Estimated by a model fitted to DFT

When Fm-3m HfN(100) on I4/mmm Bi2O2Se(103) is calculated with ML-r2SCAN+rVV10 (remark: this method failed a lab check: work of separation), the W_sep is 2.14 J/m². We ran ML-r2SCAN+rVV10 on the orthorhombic RuAs2(010)/cubic BeTe(110) interface and found that its W_sep is 1.26 J/m². When the cubic TiRu(100)/tetragonal AgAlSe2(101) interface is calculated with ML-r2SCAN+rVV10 (remark: this method failed a lab check: work of separation), the W_sep is 2.47 J/m². We ran ML-r2SCAN+rVV10 on the tetragonal CdZnTe2(100) [zincblende (110)]/tetragonal ZnSnSb2(110) interface and found that its W_sep is 1 J/m². We ran ML-r2SCAN+rVV10 on the cubic Rh2P(111)/orthorhombic Rb2Se3(110) interface (remark: this method failed a lab check: work of separation) and found that its W_sep is 0.82 J/m². When the rhombohedral KBiS2(11-20)/trigonal BaZnO2(10-10) interface is calculated with ML-r2SCAN+rVV10, the W_sep is 0.77 J/m². When the hexagonal Zr5Si3(0001)/tetragonal CdAs2(100) interface is calculated with ML-r2SCAN+rVV10 (remark: this method failed a lab check: work of separation), the W_sep is 2.57 J/m². We ran ML-r2SCAN+rVV10 on Fd-3m C(100) on P4/nmm PbBrF(001) and found that its W_sep is 0.46 J/m².